Surrogate-model predictions for materials that may not exist (not calculations):

crystal & functional & remark & estimated gap with tail states [eV] \\
\hline
amorphous Si$_{0.37}$Y$_{0.33}$Al$_{0.3}$O$_{1.421}$N$_{0.176}$ & ML-DFT-r2SCAN & a learned potential made the glass & 3.87 \\
amorphous Ta52La24Al24 oxynitride with 40% N & ML-DFT-r2SCAN & a learned potential made the glass & 2.75 \\